Estimated by a model fitted to DFT

compound & space group & case & theory & migration barrier [eV] \\
\hline
Ga2O3 & C2/m & Ni migration by the interstitial mechanism, β-phase, charge 0 & estimated r²SCAN & 0.37 \\